Surrogate-model predictions

TiSi2(021) (Cmcm)/Hf5Si3(10-10) interface by surrogate r2SCAN+rVV10 -> interface separation energy 3.64 J/m²
Pm-3n Mo3Ge(111) on P-3m1 CaI2(0001) by surrogate r2SCAN+rVV10 (remark: this method failed a lab check: work of separation) -> interface separation energy 0.49 J/m²
TiN(001) deposited on MgGa2O4(001) (spinel type) by surrogate r2SCAN+rVV10 (remark: this method failed a lab check: a work of adhesion's change between two substrates) -> work of interfacial separation per unit area 2.12 J/m²
Cmcm YGe3(021) on Fm-3m TbN(100) by surrogate r2SCAN+rVV10 (remark: this method failed a lab check: work of separation) -> interface separation energy 1.36 J/m²
Cu2ZnSnSe4(100)/AlAs(100) interface by surrogate r2SCAN+rVV10 -> interface separation energy 2.25 J/m²
AlB2-type YSi2(11-20)/Mg2NF(001) interface by surrogate r2SCAN+rVV10 (remark: this method failed a lab check: work of separation) -> interface separation energy 0.86 J/m²
NiSb2(010)/Sr2NBr(10-11) interface by surrogate r2SCAN+rVV10 (remark: this method failed a lab check: work of separation) -> interface separation energy 0.53 J/m²
Pa-3 PdSb2(111) on P63/mmc Ta3AlC2(0001) by surrogate r2SCAN+rVV10 -> interface separation energy 3.16 J/m²
ThRh3(100)/Co2Al9(001) interface by surrogate r2SCAN+rVV10 -> interface separation energy 5.99 J/m²
InAs(110)/NdN(100) interface by surrogate r2SCAN+rVV10 -> interface separation energy 0.71 J/m²
Co2FeAl(110)/SiO2(100) (P4_12_12) interface by surrogate r2SCAN+rVV10 (remark: this method failed a lab check: work of separation) -> interface separation energy 2.32 J/m²
HfB2(0001)/LaOF(101) interface by surrogate r2SCAN+rVV10 (remark: this method failed a lab check: work of separation) -> interface separation energy 1.72 J/m²
KBiS2(10-14)/RbAu(110) interface by surrogate r2SCAN+rVV10 -> interface separation energy 0.46 J/m²
Cu2GeS3(010)/Ba2TiO4(10-1) interface by surrogate r2SCAN+rVV10 -> interface separation energy 1.24 J/m²
Mg(10-11)/hexagonal CuAlO2(11-20) interface by surrogate r2SCAN+rVV10 (remark: this method failed a lab check: work of separation) -> interface separation energy 1.2 J/m²
TiB(001)/Na2Te(110) interface by surrogate r2SCAN+rVV10 (remark: this method failed a lab check: work of separation) -> interface separation energy 1.21 J/m²
Pm-3m Fe4N(100) on P63mc ZnO(11-20) by surrogate r2SCAN+rVV10 (remark: this method failed a lab check: work of separation) -> interface separation energy 2.36 J/m²
PtIn2(111)/SmSI(0001) interface by surrogate r2SCAN+rVV10 (remark: this method failed a lab check: work of separation) -> interface separation energy 0.38 J/m²
Mg2NF(101)/PbI2(0001) [4H polytype] interface by surrogate r2SCAN+rVV10 -> interface separation energy 0.32 J/m²
P31c Si3N4(10-10) on F-43m GaP(110) by surrogate r2SCAN+rVV10 -> interface separation energy 1.9 J/m²
LiC(101)/InGaP2(100) [zincblende (110)] interface by surrogate r2SCAN+rVV10 -> interface separation energy 0.56 J/m²
MoP2(111)/Re(10-10) interface by surrogate r2SCAN+rVV10 -> interface separation energy 4.06 J/m²
InP(110)/BaZrO3(100) interface by surrogate r2SCAN+rVV10 -> interface separation energy 0.7 J/m²
TaO2(100)/BaMg2Bi2(0001) interface by surrogate r2SCAN+rVV10 (remark: this method failed a lab check: work of separation) -> interface separation energy 0.84 J/m²